Surrogate-model predictions

| formula | functional | remark | ideal work of separation (W_sep) [J m⁻²] |
|---|---|---|---|
| orthorhombic Sr2PdO3 (001) with a CsCl-type HoHg (110) overlayer | estimated r2SCAN+rVV10 | this method failed a lab check: work of separation | 1.68 |
| rhombohedral LaCuO3 (01-12) with a cubic LaH2 (110) overlayer | estimated r2SCAN+rVV10 | - | 4.7 |
| tetragonal Nb3B2 (110) with a cubic TiRu (100) overlayer | estimated r2SCAN+rVV10 | - | 4.86 |
| P-3m1 Ag2F(10-10) on Fm-3m Co2MnGa(111) | estimated r2SCAN+rVV10 | - | 2.44 |